hexagonal Hf (0001) deposited on cubic CdSe (110), fit 2
functional: ML-r2SCAN+rVV10 with HSE06 band edges
remark: this method failed a lab check
φ_Bn: -0.4 eV

α-V3S (110) deposited on cubic CaO (100), fit 2
functional: ML-r2SCAN+rVV10 with HSE06 band edges
remark: this method failed a lab check
φ_Bn: 1.5 eV

rutile IrO2 (101) deposited on zircon-type HfSiO4 (110), fit 2
functional: ML-r2SCAN+rVV10 with HSE06 band edges
remark: this method failed a lab check
φ_Bn: 3.9 eV

Fm-3m Pd(100) on Fm-3m HfO2(111)
functional: ML-r2SCAN+rVV10 with HSE06 band edges
remark: this method failed a lab check
φ_Bn: 2.5 eV

orthorhombic PdGe (101) deposited on hexagonal ZnS (0001)A
functional: ML-r2SCAN+rVV10 with HSE06 band edges
remark: this method failed a lab check
φ_Bn: 1.9 eV

hexagonal Zr3Al3C5 (0001) deposited on orthorhombic BaPdS2 (110)
functional: ML-r2SCAN+rVV10 with HSE06 band edges
remark: this method failed a lab check
φ_Bn: 0.1 eV

cubic HoTe (100) deposited on hexagonal GdInO3 (10-10)
functional: ML-r2SCAN+rVV10 with HSE06 band edges
remark: this method failed a lab check; 4f levels left out
φ_Bn: 0.0 eV

Cmcm YGe(111) on F-43m CdS(110)
functional: ML-r2SCAN+rVV10 with HSE06 band edges
remark: this method failed a lab check
φ_Bn: 0.0 eV

cubic LaSb (100) deposited on orthorhombic Si2CN4 (100)
functional: ML-r2SCAN+rVV10 with HSE06 band edges
remark: this method failed a lab check
φ_Bn: 3.1 eV

cubic HfN (100) deposited on hexagonal LiO (10-12)
functional: ML-r2SCAN+rVV10 with HSE06 band edges
remark: this method failed a lab check
φ_Bn: 1.7 eV

cubic MgAu (110) deposited on γ-Bi2MoO6 (100)
functional: ML-r2SCAN+rVV10 with HSE06 band edges
remark: this method failed a lab check
φ_Bn: 0.1 eV

tetragonal FePd (001) deposited on tetragonal CuAlS2 (101)
functional: ML-r2SCAN+rVV10 with HSE06 band edges
remark: this method failed a lab check
φ_Bn: 1.6 eV

Fm-3m Cu(100) on Pm-3m RbHgF3(100), fit 2
functional: ML-r2SCAN+rVV10 with HSE06 band edges
remark: this method failed a lab check
φ_Bn: 0.3 eV

fcc Ag (111) deposited on monoclinic Ba2ZnO3 (010)
functional: ML-r2SCAN+rVV10 with HSE06 band edges
remark: this method failed a lab check
φ_Bn: 3.5 eV

D03 LaMg3 (111) deposited on cubic Mg2Ge (111)
functional: ML-r2SCAN+rVV10 with HSE06 band edges
remark: this method failed a lab check
φ_Bn: 0.0 eV

α-Pt2Si (100) deposited on tetragonal BiOCl (001)
functional: ML-r2SCAN+rVV10 with HSE06 band edges
remark: this method failed a lab check
φ_Bn: 0.0 eV

fcc Pt (100) deposited on rhombohedral Ba2NF (10-14)
functional: ML-r2SCAN+rVV10 with HSE06 band edges
remark: this method failed a lab check
φ_Bn: 0.9 eV

cubic TaC (100) deposited on monoclinic HfS3 (001)
functional: ML-r2SCAN+rVV10 with HSE06 band edges
remark: this method failed a lab check
φ_Bn: 0.2 eV

I41md NbAs(001) on Fddd Sc2Se3(001)
functional: ML-r2SCAN+rVV10 with HSE06 band edges
remark: this method failed a lab check
φ_Bn: 0.2 eV

trigonal Ag2F (10-10) deposited on cubic HfO2 (111)
functional: ML-r2SCAN+rVV10 with HSE06 band edges
remark: this method failed a lab check
φ_Bn: 3.0 eV

C2/c Pd5B2(100) on R-3m Bi2Te3(0001)
functional: ML-r2SCAN+rVV10 with HSE06 band edges
remark: this method failed a lab check
φ_Bn: -0.6 eV

orthorhombic CaAg (010) deposited on tetragonal Sr2TiO4 (001)
functional: ML-r2SCAN+rVV10 with HSE06 band edges
remark: this method failed a lab check
φ_Bn: 0.0 eV

fcc Ag (100) deposited on rhombohedral ZnGeO3 (0001)
functional: ML-r2SCAN+rVV10 with HSE06 band edges
remark: this method failed a lab check
φ_Bn: 1.2 eV

P21/m TaSe3(001) on P4/nmm BaHBr(001)
functional: ML-r2SCAN+rVV10 with HSE06 band edges
remark: this method failed a lab check
φ_Bn: 3.2 eV